{"formula": "Pb5 S6 Sn1", "sg": "C2/m", "xc": "ML-r2SCAN+rVV10", "hole effective mass mh* [m_0]": 0.153}
{"formula": "Cu1 Ir6 Rh1", "sg": "P4/mmm", "xc": "ML-r2SCAN", "enthalpy of formation [eV atom⁻¹]": 0.05}
{"formula": "amorphous Al52Nb32Ga16 oxide", "xc": "ML-r2SCAN+rVV10", "remark": "a learned potential made the glass", "material density [g/cm^3]": 4.09}
{"formula": "a-Zr-W-Y (21 at.% W and 9 at.% Y, balance Zr)", "xc": "ML-r2SCAN", "remark": "a learned potential made the glass", "material density [g/cm^3]": 8.21}